1. Al (100)/ML SnSe₂: ML-r2SCAN+rVV10 with HSE06 band edges (remark: this method failed a lab check) Φ_Bn 0.29 eV
2. NiSi₂ (110)/ML HfS₂: ML-r2SCAN+rVV10 with HSE06 band edges (remark: this method failed a lab check) Φ_Bn 0.32 eV
3. As (0001)/ML HfS₂: ML-r2SCAN+rVV10 with HSE06 band edges (remark: this method failed a lab check) Φ_Bn 0.24 eV
4. monolayer SnSe2 on Mg(0001): ML-r2SCAN+rVV10 with HSE06 band edges (remark: this method failed a lab check) Φ_Bn 0.09 eV
5. NiSi₂ (111)/ML HfS₂: ML-r2SCAN+rVV10 with HSE06 band edges (remark: this method failed a lab check) Φ_Bn 0.35 eV
6. monolayer PdS2 on NbN(100): ML-r2SCAN+rVV10 with HSE06 band edges (remark: this method failed a lab check) Φ_Bn 0.80 eV
7. Cu (111)/ML HfS₂: ML-r2SCAN+rVV10 with HSE06 band edges (remark: this method failed a lab check) Φ_Bn 0.25 eV
8. NiAl (110)/ML Sb₂Te₃: ML-r2SCAN+rVV10 with HSE06 band edges (remark: this method failed a lab check) Φ_Bn -0.26 eV
9. monolayer MoS2 on TiSe2: ML-r2SCAN+rVV10 with HSE06 band edges (remark: this method failed a lab check) Φ_Bn 1.24 eV
10. monolayer SnSe2 on TaC(100): ML-r2SCAN+rVV10 with HSE06 band edges (remark: this method failed a lab check) Φ_Bn 0.02 eV
11. Ru (10-10)/ML SnS: ML-r2SCAN+rVV10 with HSE06 band edges (remark: this method failed a lab check) Φ_Bn 0.50 eV
12. AuAl₂ (111)/ML antimonene: ML-r2SCAN+rVV10 with HSE06 band edges (remark: this method failed a lab check) Φ_Bn 0.73 eV
13. Mo (110)/ML HfS₂: ML-r2SCAN+rVV10 with HSE06 band edges (remark: this method failed a lab check) Φ_Bn 0.41 eV
14. Pt₃Sn (111)/ML MoSe₂: ML-r2SCAN+rVV10 with HSE06 band edges (remark: this method failed a lab check) Φ_Bn 0.82 eV
15. Hf (0001)/ML phosphorene: ML-r2SCAN+rVV10 with HSE06 band edges (remark: this method failed a lab check) Φ_Bn 0.79 eV
16. monolayer GaTe on Nb2CS2: ML-r2SCAN+rVV10 with HSE06 band edges (remark: this method failed a lab check) Φ_Bn 1.74 eV